Note: every value here is a machine-learned estimate of the named method's result; none was calculated or measured. Some random noise has been added.

This section concerns one Ag atom in an interstitial position held at the ZnV complex in diamond-cubic Ge (Fd-3m, cubic) (remark: all defects neutral), whose interstitial-to-cluster binding energy in ML-HSE06 is 3.41 eV.
Checked the ML-HSE06 pair binding energy (neutral pair from neutral constituents, > 0 is attractive) for Mn on Si's site next to Sb on Si's site in diamond cubic Si (Fd-3m) and got about 1.8 eV.
The ML-HSE06 value of the total neutral-cluster binding energy for the Be3InV cluster in diamond-cubic germanium is about 2.18 eV.
The ML-HSE06 result for the pair binding energy (neutral pair from neutral constituents, positive = bound) of the Bi(Si)–Zr(Si) pair in diamond cubic Si (Fd-3m, #227) is 1.3 eV.
According to ML-HSE06, the incremental interstitial binding energy for O at an interstitial site added to the vacancy-centred SV cluster in diamond cubic Si (remark: all defects neutral) equals 2.5 eV.
Modelling Fe on Si's site next to H on Ge's site in zinc-blende SiGe (F-43m, an ordered alloy) with ML-HSE06, one finds that the binding energy for neutral pair from neutral constituents (positive if bound) is 1.96 eV.
For the (Ag_Ge + Ru_i) complex in diamond-cubic Ge (Fd-3m), the ML-HSE06 pairing energy (isolated defects minus complex) for neutral pair from neutral constituents is 1.8 eV.
When a defect pair of germanium-site gold and silicon-site copper (Au_Ge–Cu_Si) in zinc-blende Si0.5Ge0.5 (#216, atomically ordered alloy) is treated with ML-HSE06, the association energy (isolated defects minus complex) for neutral defects is 0.7 eV.
ML-HSE06 puts the association energy for neutral pair from neutral constituents (> 0 is attractive) for the N interstitial complexed with the Fe interstitial in zinc blende Si₀.₅Ge₀.₅ (ordered alloy) at 1.9 eV.
